Formula; Symmetry; Functional; Formation energy [eV/atom]
LiSr6Y2O9; P-31m; ML-r²SCAN+D4; -3.03